Estimated by a model fitted to DFT

| Crystal | Theory | Work of separation per unit area [J m⁻²] |
|---|---|---|
| YB2(11-20) (P6/mmm)/Hf5Te4(110) (I4/m) stack | ML-predicted r2SCAN+rVV10 | 1.72 |
| I41/a SrMoO4(001) on Immm Rb2PtS2(001) | ML-predicted r2SCAN+rVV10 | 0.43 |